Q: What does ML-r2SCAN+rVV10 with HSE06 band edges give for a cubic TiIr3 (111) contact to hexagonal BeO (10-10) (remark: this method failed a lab check)?
A: The Ec − EF at the interface is 5.27 eV.

Q: What does ML-r²SCAN give for the (203) surface of HfTiBeAl in P4/mmm?
A: The electron work function is 4.07 eV.

Q: What does ML-HSE06 give for non-crystalline Ge19Si16As13Te52 (remark: a learned potential made the glass)?
A: The predicted energy gap excluding band tails is 1.46 eV.

Q: What does ML-r²SCAN give for Lu5In4Pd5Se6 in R-3m, No. 166?
A: The compression modulus is 75 GPa.

Q: What does ML-r²SCAN give for Ag3Hg2Sc3Te8 in P-4?
A: The directionally averaged lattice thermal conductivity κl at 300 K for a monoisotopic composition (Peierls–Boltzmann equation, r2SCAN) is 0.40 W m⁻¹ K⁻¹.

Task: estimate the ML-r2SCAN and r2SCAN+rVV10 result for CsHgAsSe3 in P21/c, No. 14.
Answer: static dielectric constant 11.3

Q: What does ML-r²SCAN give for the (10-1) surface of Th6CN5 in C2/m?
A: The electron work function is 2.04 eV.

Q: What does ML-r2SCAN+rVV10 with HSE06 band edges give for a cubic Pb (100) contact to hexagonal CaP (10-10) (remark: this method failed a lab check)?
A: The Ec − EF at the interface is 0.44 eV.

Task: estimate the ML-r2SCAN+rVV10 result for non-crystalline Ge58B19N15H8 (at.%, 2.310 g/cm3) (remark: a learned potential made the glass).
Answer: E_form 0.04 eV atom⁻¹

Task: estimate the ML-r2SCAN+rVV10 result for amorphous Al41Si32Y16Hf11 oxynitride with 28% N (remark: a learned potential made the glass).
Answer: dens. 4.23 g/cc

Task: estimate the ML-r2SCAN+U and HSE06 result for Li3Ni2SbO6 in C2/m, No. 12.
Answer: high-frequency dielectric constant ε∞ 3.61

Task: estimate the ML-r²SCAN result for amorphous SiO2/HfO2 with a mixed-oxide dipole layer (75% W, 25% Sn) (remark: a learned potential made the glass; this method failed a lab check; the HfO2 is largely crystalline).
Answer: threshold voltage shift ΔVth -0.245 V

Q: What does ML-r2SCAN+rVV10 give for the (20-23) surface plane of Tl3OAt in P63/mmc, No. 194?
A: The IP is 4.89 eV.

Task: estimate the ML-r²SCAN result for La4Ta2Ti2C5N6 in I4/mmm.
Answer: formation enthalpy -1.16 eV atom⁻¹

Task: estimate the ML-r²SCAN result for K2Zn4Sn3Os in F-43m, No. 216.
Answer: predicted energy gap 0.00 eV

Task: estimate the ML-r²SCAN result for In7TiO12 in R-3, No. 148.
Answer: shear modulus G 64 GPa